Estimates from a network trained on simulations for possibly hypothetical materials.

tetragonal Ti3Re2Cd (#123) | ML-r²SCAN | longitudinal elastic wave velocity (v_l): 4.9 km/s
tetragonal Hf4ZrGe3 (#139) | ML-r²SCAN | longitudinal elastic wave velocity (v_l): 4.4 km/s
La2Cu3V2O8(OH)2 (C2/m) | ML-r²SCAN+U | longitudinal elastic wave velocity (v_l): 5.6 km/s
tetragonal Co3Ru5B2 (#127) | ML-r²SCAN | longitudinal elastic wave velocity (v_l): 6.6 km/s
monoclinic Ge4B3 (#15) | ML-r²SCAN | longitudinal elastic wave velocity (v_l): 6.6 km/s
hexagonal Ca5InAl5 (#187) | ML-r²SCAN | longitudinal elastic wave velocity (v_l): 5.3 km/s
MgRe2Al (P4mm) | ML-r²SCAN | longitudinal elastic wave velocity (v_l): 5.3 km/s
tetragonal NaZr2Pt3 (#123) | ML-r²SCAN | longitudinal elastic wave velocity (v_l): 3.7 km/s
LaY3Al2 (P4mm) | ML-r²SCAN | longitudinal elastic wave velocity (v_l): 4.5 km/s
Ti14Si7Te3O48 (Cm) | ML-r²SCAN | longitudinal elastic wave velocity (v_l): 7.0 km/s
orthorhombic Sc24AlGa7Si8 (#47) | ML-r²SCAN | longitudinal elastic wave velocity (v_l): 6.6 km/s
monoclinic Sr3Ir2Zn4 (#12) | ML-r²SCAN | longitudinal elastic wave velocity (v_l): 3.4 km/s